Approximate values from a learned model for materials that may not exist (not first-principles results):

We ran ML-r2SCAN meta-GGA on a neutral Ag vacancy in TaAg (space group P4/nmm) (Ag-rich) and found that its E_f is 1.07 eV. When neutral V_Au in Cs3Au (space group P6_3/mmc) (at the Au-rich extreme) is calculated with ML-r2SCAN+rVV10, the E_f is 0.50 eV. We ran ML-r2SCAN meta-GGA on neutral V_Ga in SrGa2C2 (space group P2_1/c) (at the Ga-rich extreme) and found that its E_f is 2.91 eV. When neutral V_Ni in Mg2NiP (space group Amm2) (at the Ni-rich extreme) is calculated with ML-r2SCAN meta-GGA, the E_f is 0.65 eV. When neutral V_Bi in Ti6PdBi3 (space group P2_1/m) (at the Bi-rich extreme) is calculated with ML-r2SCAN meta-GGA, the E_f is 2.63 eV. When a neutral O vacancy in SrAs2O6 (space group P-31m) (O-rich) is calculated with ML-r2SCAN meta-GGA, the E_f is 4.15 eV. We ran ML-r2SCAN+rVV10 on neutral V_Zr in Ag2ZrS3 (space group C2/m) (at the Zr-rich extreme) and found that its E_f is 7.40 eV. We ran ML-r2SCAN+rVV10 on neutral V_Ba in Ba4Bi2O (space group I4/mmm) (at the Ba-rich extreme) and found that its E_f is 3.29 eV. When a neutral O vacancy in Pr2MnZrO6 (space group P2) (O-rich) is calculated with ML-r2SCAN+U, the E_f is 6.52 eV. When neutral V_Pd in Sr2Pd3In (space group R-3m) (at the Pd-rich extreme) is calculated with ML-r2SCAN meta-GGA, the E_f is 1.66 eV. We ran ML-r2SCAN meta-GGA on neutral V_Ga in Ta2YGa (space group Fm-3m) (at the Ga-rich extreme) and found that its E_f is 2.50 eV. We ran ML-r2SCAN meta-GGA on neutral V_Ni in Zn5Co3NiPd15 (space group P-1) (at the Ni-rich extreme) and found that its E_f is 0.95 eV. When a neutral Se vacancy in Cd2TeSe5 (space group C2/c) (Se-rich) is calculated with ML-r2SCAN meta-GGA, the E_f is 0.61 eV. When neutral V_Pb in Mn2RuPb (space group P6_3/mcm) (at the Pb-rich extreme) is calculated with ML-r2SCAN meta-GGA, the E_f is 0.90 eV. When neutral V_Rh in MgRh6In5 (space group Cmmm) (at the Rh-rich extreme) is calculated with ML-r2SCAN meta-GGA, the E_f is 1.10 eV. When neutral Vac_O in V5O4 (space group I4/m) (at the O-rich extreme) is calculated with ML-r2SCAN meta-GGA, the E_f is 5.37 eV. We ran ML-r2SCAN+U on neutral V_O in AcLa3Al2N2O6 (space group P-1) (at the O-rich extreme) and found that its E_f is 6.47 eV. When neutral V_Be in Y2NiBeSi2 (space group Pmm2) (at the Be-rich extreme) is calculated with ML-r2SCAN meta-GGA, the E_f is 1.54 eV. When neutral V_B in AgBTe2 (space group I-42d) (at the B-rich extreme) is calculated with ML-r2SCAN meta-GGA, the E_f is 0.37 eV. When neutral V_Rh in RhPt3Sb8 (space group P2/m) (at the Rh-rich extreme) is calculated with ML-r2SCAN+rVV10, the E_f is 3.14 eV. When neutral V_Te in Ca4SiTe2 (space group I-42d) (at the Te-rich extreme) is calculated with ML-r2SCAN+rVV10, the E_f is 4.38 eV. When a neutral Sb vacancy in La3Rh6Sb5 (space group Pmmn) (Sb-rich) is calculated with ML-r2SCAN meta-GGA, the E_f is 2.81 eV. We ran ML-r2SCAN meta-GGA on neutral V_Zn in MgZnCu4S6 (space group R3m) (at the Zn-rich extreme) and found that its E_f is 3.15 eV. When neutral V_Ni in Ni2AgSe6 (space group P-31m) (at the Ni-rich extreme) is calculated with ML-r2SCAN+rVV10, the E_f is 1.91 eV.